Estimated by a model fitted to DFT

The arsenic-vacancy pair (As_{B}–Va_{As}) in zinc-blende boron monoarsenide was studied in ML-predicted HSE06 (remark: shallow levels aren't counted), where its charge-state transition level (0/-) under the CBM equals 0.29 eV.

Within ML-predicted HSE06, Be on Si's site next to Cr on Si's site in diamond cubic Si (space group Fd-3m) is found to have a binding energy E_b for (Be_{Si}–Cr_{Si})′ from Be_{Si}′′ + Cr_{Si}• (> 0 is attractive) of 1.21 eV.

Within ML-estimated HSE06, the scandium-cobalt pair (Sc_{Zr}–Coᵢ) in monoclinic zirconium(IV) oxide (space group P2₁/c) is found to have a binding energy E_b for (Sc_{Zr}–Coᵢ)••• from Sc_{Zr}× + Coᵢ••• (> 0 is attractive) of 0.55 eV.

The silicon-vacancy pair (Si_{N}–Va_{Al}) in wurtzite aluminium nitride was studied in ML-estimated HSE06, where its binding energy E_b for neutral defects (> 0 is attractive) equals 5.45 eV.

Within surrogate HSE06, Ga on Al's site next to interstitial H in zinc-blende AlAs (space group F-43m) is found to have a binding energy E_b for Fermi level at the conduction band minimum (> 0 is attractive) of 0.09 eV.

Silicon hopping between interstitial positions in diindium trioxide (In₂O₃) (space group Ia-3) (bixbyite, q = +2) was studied in surrogate HSE06, where its migration barrier equals 1.69 eV.

The germanium-fluorine pair (Ge_{C}–Fᵢ) in carbon (C) (space group Fd-3m) was studied in ML-HSE06 (remark: shallow levels aren't counted), where its charge-state transition level (0/-) referenced to the VBM equals 0.68 eV.

Nb migration by the vacancy mechanism in Y2O3 (space group Ia-3) (bixbyite, on Y's site, paired with a vacancy of Y, charge -2) was studied in ML-predicted HSE06, where its migration barrier equals 3.16 eV.